junction between β-Al1.5In0.25Ga0.25O3 and β-AlGaO3 on a (010) β-AlIn0.25Ga0.75O3 substrate; an ML model of a dielectric-dependent hybrid + SOC (remark: this method failed a lab check); valence band step from β-AlGaO3 to β-Al1.5In0.25Ga0.25O3 -0.2 eV